ML-PBEsol predicts that In3Se2 (space group R-3m) has a phonon-limited resistivity at 300 K of 35 μΩ cm.

ML-r2SCAN predicts that manganese silicide (space group Amm2) has a phonon-limited resistivity at 300 K of 40 μΩ cm.

ML-PBEsol gives Lu5GeTe3Se6O5 (space group P4/mmm) a phonon-limited resistivity at 300 K of 26 μΩ cm.

ML-r2SCAN gives Bi3Nb9Ti3Ta (space group Pmmm) a phonon-limited resistivity at 300 K of 150 μΩ cm.

ML-PBEsol predicts that Mo2Tb (space group I4/mmm) has a phonon-limited resistivity at 300 K of 27 μΩ cm.

ML-PBEsol predicts that Co3Ir2 (space group I4/mmm) has a phonon-limited resistivity at 300 K of 10 μΩ cm.

ML-PBEsol + spin-orbit coupling gives antiperovskite AlY3C a phonon-limited resistivity at 300 K of 75 μΩ cm.

ML-r2SCAN predicts that Pt2SnBa9N3 (space group P2_1/m) has a phonon-limited resistivity at 300 K of 183 μΩ cm.

ML-PBEsol predicts that NbCa2SrGe5 (space group Fmm2) has a phonon-limited resistivity at 300 K of 96 μΩ cm.

ML-r2SCAN predicts that CaSrZn4Al4Ge4 (space group P-3m1) has a phonon-limited resistivity at 300 K of 20 μΩ cm.

ML-PBEsol + spin-orbit coupling predicts that Al2GaY3 (space group P-3m1) has a phonon-limited resistivity at 300 K of 31 μΩ cm.

ML-PBEsol + spin-orbit coupling gives Sn3Ga2 (space group P6_3/mmc) a phonon-limited resistivity at 300 K of 15 μΩ cm.

ML-r2SCAN gives W3In (space group Pm-3n) a phonon-limited resistivity at 300 K of 26 μΩ cm.

ML-r2SCAN gives Pb2Mg3Li (space group Pn-3m) a phonon-limited resistivity at 300 K of 38 μΩ cm.

ML-r2SCAN predicts that PbPt2NiSb2 (space group P6_3/mmc) has a phonon-limited resistivity at 300 K of 19 μΩ cm.

ML-PBEsol gives BaPt2 (space group Fd-3m) a phonon-limited resistivity at 300 K of 30 μΩ cm.